Machine-learned estimates follow: all values approximate what the named method would give, and none is a calculation or measurement. Some random noise has been added.

Q: What is the surrogate r2SCAN work of separation after relaxation for the Cu (001)/TiSi-terminated Mn5Si3-structured Ti5Si3 (10-11) junction incorporating 9.0e14 B atoms per square centimetre (remark: not checked against measurements)? A: about 2.4 J/m2.
Based on surrogate r2SCAN, the relaxed film-substrate work of separation for Pd (001) in contact with fluorite-structured CdF2 (111) across an interface containing N at 6.4 atoms per nm² (remark: not checked against measurements) is estimated at 0.4 J/m2.
Using surrogate r2SCAN+rVV10, we find that the work of separation (relaxed, with the impurity staying on whichever surface gives the lower energy) for the Sr (111)/C-terminated tungsten carbide-structured WC (0001) stack with 3/4 ML of F between the layers (remark: this method has passed no lab check, and failed one on pairs that react) is 3.32 J/m2.
The minimum segregation energy (interface minus semiconductor interior, at the most favourable site) that surrogate r2SCAN assigns to the Mg-on-Ge substitution at the Pt2Ge (Fe2P type)/Ge (111) interface (remark: an idealized interface) is about -2.6 eV.
Turning to Ir (111)/rock salt-structured KCl (001) with a sheet density of 9.3e14 C atoms per cm² between film and substrate (remark: this method failed a lab check: a work of adhesion's change between two substrates), the surrogate r2SCAN+rVV10 relaxed adhesion energy (work per area to split the interface, minimized over which surface keeps the impurity) amounts to 0.45 J/m2.
The short answer is that the surrogate r2SCAN minimum segregation energy (interface minus semiconductor interior, at the most favourable site) for As on the Si sublattice at the interface of Si (001) with an overlayer of Ca5Ge3 (remark: an idealized interface) is -1.2 eV.
System: Au at an interstitial site located at the SiGe (110)/Nb3Ge (A15) boundary (remark: an idealized interface); functional: surrogate r2SCAN; best-site segregation energy: -2.7 eV.
The value we adopt for the surrogate HSE06 binding energy (positive if they attract) (between neutral defects) of the Ni-vacancy pair (Ni_Ti–V_Ti) in anatase (titanium dioxide) is -0.2 eV.
Here the binding energy of the complex (isolated defects minus complex) for neutral pair from neutral constituents for Ag on Sc's site next to interstitial H in cubic Sc2O3 (Ia-3) is given by surrogate HSE06 as 4.9 eV.
